Predictions of a model fitted to DFT for real and hypothetical materials (not first-principles results):

- Pnma BiCuS2(100) on Fm-3m Mg2Si(110): ML-r²SCAN+rVV10 with HSE06 band edges valence band lineup (BiCuS2 measured from Mg2Si) -0.8 eV
- lanthanum ferrite (100)/copper gallium sulfide (110) heterointerface: ML-r²SCAN+rVV10 with HSE06 band edges valence band lineup (LaFeO3 measured from CuGaS2) -1.9 eV
- GeAsSe (001)/silver aluminum telluride (103) heterointerface: ML-r²SCAN+rVV10 with HSE06 band edges valence band lineup (GeAsSe measured from AgAlTe2) -0.6 eV
- thallium fluoride (100)/yttrium niobate (010) heterointerface: ML-r²SCAN+rVV10 with HSE06 band edges valence band lineup (TlF measured from YNbO4) 1.8 eV
- cadmium telluride (110)/lithium fluoride (100) heterointerface: ML-r²SCAN+rVV10 with HSE06 band edges valence band lineup (CdTe measured from LiF) 4.3 eV
- copper aluminum diselenide (110)/cesium lead chloride (110) heterointerface: ML-r²SCAN+rVV10 with HSE06 band edges valence band lineup (CuAlSe2 measured from CsPbCl3) 0.3 eV
- titanium dioxide (100) (P42/mnm)/AgLaOS (102) heterointerface: ML-r²SCAN+rVV10 with HSE06 band edges valence band lineup (TiO2 measured from AgLaOS) -2.1 eV
- magnesium silicon nitride (100)/lanthanum scandate (001) heterointerface: ML-r²SCAN+rVV10 with HSE06 band edges valence band lineup (MgSiN2 measured from LaScO3) 1.4 eV
- hexagonal molybdenum disulfide (0001)/Sr3Sn2O7 (100) heterointerface: ML-r²SCAN+rVV10 with HSE06 band edges valence band lineup (MoS2 measured from Sr3Sn2O7) 0.2 eV
- P42/mnm TiO2(101) on Fd-3m C(111), fit 2: ML-r²SCAN+rVV10 with HSE06 band edges valence band lineup (TiO2 measured from C) -1.1 eV
- barium sulfide (100)/silicon carbide (100) (F-43m) heterointerface: ML-r²SCAN+rVV10 with HSE06 band edges valence band lineup (BaS measured from SiC) -1.1 eV
- strontium fluoride (110)/potassium auride oxide (110) heterointerface, lattice match 2: ML-r²SCAN+rVV10 with HSE06 band edges valence band lineup (SrF2 measured from K3AuO) -5.3 eV
- MgAl2Se4 (0001)/copper indium oxide (11-20) heterointerface: ML-r²SCAN+rVV10 with HSE06 band edges valence band lineup (MgAl2Se4 measured from CuInO2) -0.5 eV
- ruthenium diarsenide (101)/zinc monoantimonide (001) heterointerface: ML-r²SCAN+rVV10 with HSE06 band edges valence band lineup (RuAs2 measured from ZnSb) -0.3 eV
- tungsten diselenide (0001)/barium sulfide (100) heterointerface: ML-r²SCAN+rVV10 with HSE06 band edges valence band lineup (WSe2 measured from BaS) 0.2 eV
- potassium iodide (100)/silicon (111) heterointerface: ML-r²SCAN+rVV10 with HSE06 band edges valence band lineup (KI measured from Si) -2.6 eV